{"compound": "V5Rh4Ir", "space_group": "P4/mmm", "method": "ML-r²SCAN", "R(650 nm) [%]": 63}
{"compound": "Br6Ni2Au", "space_group": "Immm", "method": "ML-r²SCAN", "R(650 nm) [%]": 24}
{"compound": "PtMo5W6", "space_group": "Immm", "method": "ML-r²SCAN", "R(650 nm) [%]": 62}
{"compound": "MnCeLi2Si", "space_group": "P3m1", "method": "ML-r²SCAN", "R(650 nm) [%]": 49}
{"compound": "GaRh3Cu4", "space_group": "Pmm2", "method": "ML-r²SCAN", "R(650 nm) [%]": 63}
{"compound": "CuTe2SiSb4", "space_group": "Fmm2", "method": "ML-r²SCAN", "R(650 nm) [%]": 54}
{"compound": "Ni4LaGe3", "space_group": "P4/mmm", "method": "ML-r²SCAN", "R(650 nm) [%]": 51}
{"compound": "PdCo5Mg6", "space_group": "Immm", "method": "ML-r²SCAN", "R(650 nm) [%]": 63}
{"compound": "PtNi3Sr2Sb4", "space_group": "P-4m2", "method": "ML-r²SCAN", "R(650 nm) [%]": 50}
{"compound": "Ir5Cu4Al6Y3La2", "space_group": "Pnma", "method": "ML-r²SCAN", "R(650 nm) [%]": 54}
{"compound": "RuYSi", "space_group": "Pnma", "method": "ML-r²SCAN", "R(650 nm) [%]": 48}
{"compound": "GdSr2O4", "space_group": "I4/mmm", "method": "ML-r²SCAN", "R(650 nm) [%]": 32}